Surrogate-model predictions

| crystal | symmetry | case | method | result |
|---|---|---|---|---|
| polar orthorhombic hafnium oxide | No. 29 | Al$_{Hf}$–Cu$_{Hf}$ | surrogate HSE | E$_{bind}$ (Al$_{Hf}$ (q = -1) + Cu$_{Hf}$ (q = -2) -> (Al$_{Hf}$–Cu$_{Hf}$) (q = -3), isolated defects minus complex) 0.21 eV |
| 4H-silicon carbide | - | Pd$_{Si}$–Ti$_{Si}$ | ML-predicted HSE | E$_{bind}$ (E$_{F}$ at midgap, isolated defects minus complex) 0.13 eV |